Output of a DFT surrogate for materials that may not exist.

1. cubic Co4O8Si in F-43m: ML-r2SCAN+U and HSE06 optical permittivity ε_opt 5.29